Calculated results with some random noise added

compound & case & theory & remark & result \\
\hline
α-germanium & Si_Ge–Oᵢ complex & approximate HSE06 & - & Eb (energy released on pairing) for Si_Ge⁰ + Oᵢ⁰ → (Si_Ge–Oᵢ)⁰ 0.52 eV \\
m-hafnium dioxide & C_O–Liᵢ complex & approximate HSE06 & C_O–Li_i(+5) may not be converged & (+/5+) charge transition level below the CBM 2.91 eV \\